Values estimated by a neural network for known or invented materials (not calculations)

When a GaSb$_{0.4375}$As$_{0.5625}$/In$_{0.1875}$Ga$_{0.8125}$As$_{0.75}$Sb$_{0.25}$ heterostructure on InP(001) is calculated with ML-HSE06 + spin-orbit coupling (remark: this method failed a lab check), the VBO (first layer − the second layer) is 0.09 eV.
When a GaP/Al$_{0.4375}$In$_{0.5625}$As heterostructure on AlP(001) is calculated with ML-HSE06 + spin-orbit coupling (remark: this method failed a lab check), the VBO (first layer − the second layer) is -0.59 eV.
When an AlAs$_{0.1875}$P$_{0.3125}$Sb$_{0.5}$/Ga$_{0.5625}$In$_{0.4375}$Sb heterostructure on InAs(001) is calculated with ML-HSE06 + spin-orbit coupling (remark: this method failed a lab check), the VBO (first layer − the second layer) is -0.79 eV.
When an In$_{0.25}$Al$_{0.75}$As$_{0.875}$Sb$_{0.125}$/Mg$_{0.8125}$Zn$_{0.1875}$Se heterostructure on InP(001) is calculated with ML-HSE06 + spin-orbit coupling (remark: this method failed a lab check), the VBO (first layer − the second layer) is 1.57 eV.
When an In$_{0.375}$Al$_{0.4375}$Ga$_{0.1875}$As/AlSb$_{0.25}$As$_{0.75}$ heterostructure on In$_{0.25}$Ga$_{0.75}$As(001) is calculated with ML-HSE06 + spin-orbit coupling (remark: this method failed a lab check), the VBO (first layer − the second layer) is -0.03 eV.
We ran ML-HSE06 + spin-orbit coupling on an InSb$_{0.4375}$P$_{0.5625}$/In$_{0.375}$Al$_{0.375}$Ga$_{0.25}$As heterostructure on InP(001) (remark: this method failed a lab check) and found that its VBO (first layer − the second layer) is 0.60 eV.
When an AlSb/In$_{0.1875}$Al$_{0.8125}$As$_{0.8125}$P$_{0.1875}$ heterostructure on InSb(110) is calculated with ML-HSE06 + spin-orbit coupling (remark: this method failed a lab check), the VBO (first layer − the second layer) is 0.14 eV.
When an Al$_{0.9375}$Ga$_{0.0625}$As$_{0.5}$Sb$_{0.5}$/Cd$_{0.125}$Mg$_{0.875}$Se$_{0.9375}$Te$_{0.0625}$ heterostructure on InP(001) is calculated with ML-HSE06 + spin-orbit coupling (remark: this method failed a lab check), the VBO (first layer − the second layer) is 1.59 eV.
We ran ML-HSE06 + spin-orbit coupling on In0.125Ga0.875As0.6875Sb0.3125/Al0.6875Ga0.3125As on GaAs(001) (remark: this method failed a lab check) and found that its VBO (first layer − the second layer) is 0.93 eV.
We ran ML-HSE06 + spin-orbit coupling on InP0.375Sb0.625/In0.1875Al0.8125Sb on InSb(001) (remark: this method failed a lab check) and found that its VBO (first layer − the second layer) is 0.10 eV.
We ran ML-HSE06 + spin-orbit coupling on InAs0.75P0.25/Al0.5625Ga0.4375As0.625Sb0.375 on GaAs(001) (remark: this method failed a lab check) and found that its VBO (first layer − the second layer) is -0.10 eV.
When a Cd$_{0.625}$Zn$_{0.375}$Se/In$_{0.5625}$Al$_{0.1875}$Ga$_{0.25}$As heterostructure on InP(001) is calculated with ML-HSE06 + spin-orbit coupling (remark: this method failed a lab check), the VBO (first layer − the second layer) is -0.72 eV.